# Values estimated by a neural network for known or invented materials (not simulated directly)

ML-r2SCAN+rVV10 run on Hf(0001)/Ti-ended Ti₃SiC₂(0001) (312 MAX type) interface (remark: this method failed a lab check) finished: work of separation = 4.22 J/m²
ML-hybrid DFT (HSE06) run on Na3VN2 (P21/c) finished: estimated band gap = 1.27 eV
ML-DFT (r2SCAN) run on Al₉Fe₃Sr₂ (Cmcm, No. 63) finished: plasma frequency = 2.27 eV
ML-DFT (r2SCAN) run on Al impurity in Pd at T = 400 K finished: free energy of segregation to grain boundaries = -0.18 eV